Surrogate-model predictions

According to surrogate HSE06, the Ba-Re pair (Ba_{In}–Re_{In}) in InP (remark: shallow levels aren't counted) has an E(0/−1) - E_VBM of 1.28 eV.
According to surrogate HSE06, the La-C pair (La_{Ga}–Cᵢ) in beta-Ga₂O₃ has a complex binding energy (energy cost of separating the pair) for Fermi energy at mid-gap of 0.12 eV.